Surrogate-model predictions

surrogate HSE06 run on monoclinic HfO2 (P21/c), Ca on Hf's site next to K on Hf's site (remark: shallow levels aren't counted) finished: transition level above valence band (-3/-5) = 2.62 eV